Estimates for ideal, clean interfaces

crystal & method & remark & work of interfacial separation [J/m^2] \\
\hline
P4/nmm BiOCl(001) covered by Cmcm HfGe2(010) & estimated r²SCAN+rVV10 & this method failed a lab check: work of separation & 1.09 \\
Pm-3m HfRu(111) on P63/mmc Hf(10-11) & estimated r²SCAN+rVV10 & - & 4.78 \\